Surrogate-model predictions

At the surrogate HSE06 level, a C_i interstitial next to interstitial O in α-quartz SiO2 (remark: shallow levels aren't counted) shows a depth of the -1/-2 level below the CBM of 1.3 eV.

According to ML-estimated HSE06, the nearest-neighbour pair of the Sn-on-Al substitution and substitutional C on the O site in alpha-Al2O3 [R-3c] (remark: shallow levels aren't counted) has a charge transition level (0/-1) below the conduction band minimum of 3.66 eV.

According to ML-predicted HSE06, the nearest-neighbour pair of a single Fe atom replacing Ti and Mg on the Ti sublattice in rutile TiO2 (remark: shallow levels aren't counted) has a +1/0 transition level relative to the CBM (downward) of 2.93 eV.

According to estimated HSE06, the Ba_In-Li_In complex in zinc-blende InP [F-43m] (remark: shallow levels aren't counted) has a ε(-1/-2) measured down from the conduction band edge of 0.54 eV.

At the ML-estimated HSE06 level, the first-neighbour pair formed by Al substituting for Ge and Cd at a site normally held by Ge in germanium (remark: shallow levels aren't counted) shows an energy of the -2/-3 transition below the conduction band bottom of 0.18 eV.

According to ML-estimated HSE06, substitutional In on the Si sublattice paired with Pd at a Si site in diamond cubic Si [Fd-3m] (remark: shallow levels aren't counted) has a ε(0/-1) measured down from the conduction band edge of 0.38 eV.

According to ML-predicted hybrid DFT (HSE06), Sn on C's site next to vanadium (V, which isn't a vacancy) on Si's site in 4H-SiC [P63mc] (remark: shallow levels aren't counted) has a transition level below conduction band (+1/0) of 1.71 eV.

According to ML-HSE06, the V_O defect and one N atom in place of a host O atom side by side in tetragonal SrTiO3 [I4/mcm] (remark: shallow levels aren't counted) has a distance of the +7/+6 level below the conduction band of 2.31 eV.